Machine-learning estimates, not calculations

compound  system  functional  remark  result
ferroelectric orthorhombic HfO2  Ta incorporated on the Hf sublattice next to Sc incorporated on the Hf sublattice  ML-predicted HSE06 hybrid DFT  shallow levels aren't counted  (0/−) thermodynamic transition level above the valence band edge 4.85 eV
diamond cubic Si  substitutional Bi atom next to a substitutional Ag atom  surrogate HSE06 hybrid DFT  shallow levels aren't counted  (+/0) thermodynamic transition level above the valence band edge 0.33 eV